Output of a DFT surrogate (not calculations)

With ML-r2SCAN+rVV10, we obtain for tetragonal TiAl(110) on a tetragonal SrO2(001) substrate a minimum interfacial distance of 1.8 Å.

Calculations on orthorhombic SrCaGe(001) on a rhombohedral KDyS2(0001) substrate with ML-r2SCAN+rVV10 yield a minimum interfacial distance of 3.0 Å.

With ML-r2SCAN+rVV10, we obtain for hexagonal WC(11-20) on an orthorhombic ZrGeTe4(010) substrate a minimum interfacial distance of 2.4 Å.

Calculations on R-3m As(0001) on Fm-3m LiBr(100) with ML-r2SCAN+rVV10 yield a minimum interfacial distance of 3.4 Å.

Calculations on monoclinic MgV2O6(001) on an orthorhombic Mg2SiO4(101) substrate with ML-r2SCAN+rVV10 yield a minimum interfacial distance of 1.9 Å.

With ML-r2SCAN+rVV10, we obtain for cubic CdS(110) on an orthorhombic Ge2ON2(110) substrate a minimum interfacial distance of 2.1 Å.

With ML-r2SCAN+rVV10, we obtain for cubic PbS(100) on a cubic ErAs(100) substrate a minimum interfacial distance of 2.8 Å.

With ML-r2SCAN+rVV10, we obtain for R-3m RbTmS2(0001) on C2/m Sc2Si2O7(110) a minimum interfacial distance of 3.0 Å.

Calculations on Fm-3m Al(100) on Pmn21 TaIrTe4(001) with ML-r2SCAN+rVV10 yield a minimum interfacial distance of 2.8 Å.

With ML-r2SCAN+rVV10, we obtain for cubic Ta(110) on a monoclinic MgWO4(110) substrate a minimum interfacial distance of 2.0 Å.

With ML-r2SCAN+rVV10, we obtain for cubic NaBr(100) on a trigonal Ag2BaS2(0001) substrate a minimum interfacial distance of 2.8 Å.

With ML-r2SCAN+rVV10, we obtain for Cmcm TiSi2(010) on P63/mmc InGaO3(0001) a minimum interfacial distance of 1.8 Å.

Calculations on cubic Pd(110) on a cubic Ge(110) substrate, lattice match 2 with ML-r2SCAN+rVV10 yield a minimum interfacial distance of 2.4 Å.

With ML-r2SCAN+rVV10, we obtain for P-3m1 Sc2C(01-11) on Cmcm ScSi(111) a minimum interfacial distance of 2.1 Å.

With ML-r2SCAN+rVV10, we obtain for monoclinic Pt6Si5(001) on a rhombohedral SnSb2Te4(0001) substrate a minimum interfacial distance of 2.6 Å.

With ML-r2SCAN+rVV10, we obtain for Fm-3m TaN(100) on R-3 ZnSnF6(01-12), fit 2 a minimum interfacial distance of 1.9 Å.